Within ML-r2SCAN shifted to the HSE06 gap, KTlHfO3 in C2/c is found to have a predicted absorption onset energy minus bandgap of 0.304 eV. Fe4CoIrSi2 in P-4m2 was studied in ML-r²SCAN, where its net magnetization equals 1.436 T.